Estimated by a model fitted to DFT

{"formula": "VIr3(110)/ErMg(111) interface", "xc": "ML-predicted r2SCAN+rVV10", "work of separation [J/m²]": 4.44}
{"formula": "P6422 TaSi2(0001) on Pm-3m TiIr3(111)", "xc": "ML-predicted r2SCAN+rVV10", "work of separation [J/m²]": 5.51}
{"formula": "Sr3SnO(110)/LiI(110) interface", "xc": "ML-predicted r2SCAN+rVV10", "remark": "this method failed a lab check: work of separation", "work of separation [J/m²]": 0.59}
{"formula": "TaO2(100)/LiPd(10-10) interface", "xc": "ML-predicted r2SCAN+rVV10", "work of separation [J/m²]": 1.17}
{"formula": "tetragonal YSi2(001)/SrHg(111) interface", "xc": "ML-predicted r2SCAN+rVV10", "work of separation [J/m²]": 1.6}
{"formula": "Cs2PtCl6(100)/orthorhombic BiVO4(010) interface", "xc": "ML-predicted r2SCAN+rVV10", "work of separation [J/m²]": 0.21}
{"formula": "Mg2SiO4(100)/BiOF(001) interface", "xc": "ML-predicted r2SCAN+rVV10", "work of separation [J/m²]": 0.82}
{"formula": "MoGe2(101)/AlInN2(010) [wurtzite (10-10)] interface", "xc": "ML-predicted r2SCAN+rVV10", "remark": "this method failed a lab check: work of separation", "work of separation [J/m²]": 2.81}